Machine-learning estimates, not calculations

## rutile (titanium(IV) oxide), complex of Mg at the Ti position and I at the O position
estimated HSE06 results
remark: shallow levels aren't counted
transition level below conduction band (+3/+1): 2.8 eV

## bixbyite indium sesquioxide, complex of interstitial Cu and Na at the In position
surrogate HSE06 results
remark: shallow levels aren't counted
transition level below conduction band (+1/0): 1.39 eV